Estimates, from a fitted model

Columns: ML-estimated volume per atom [Å³]; ML-estimated room-temperature thermal conductivity [W/m·K]; ML-estimated shear modulus [GPa]; ML-estimated bulk modulus [GPa]
Cs1 H4 N2 O6 Rb1 S2 14.27 0.73 9 19.6
Ga1 Rh1 S4 Zn1 18.37 3.67 41 98
FeC5NO7 (space group Pna21) 15.09 4.19 13 28.7
Al1 F1 Li1 O4 P1 9.69 4.98 72 111
Nd3Y2O4 18.62 12.3 50 99
Cu3 Mn2 Si1 12.86 20.7 68 120
O15 S2 Sm6 13.36 1.94 49 127
H1 Li1 O7 Os2 Zn2 10.58 2.67 46 118
ReH7C3N2O 10.16 2.59 10 16.4
Co1 F6 H12 O6 Sr2 9.69 1.51 19 39.8
H1 I1 O1 S1 V5 13.89 2.82 51 91
Ag2CdSn 19.65 53 18 73
Ca1 Os2 Si2 17.04 16.2 69 150
La2Ge 30.5 3.45 26 49.9
VBrNCl 21.1 2.10 11 19.4
F3 Ga1 N4 Se4 19.69 1.50 9 14.8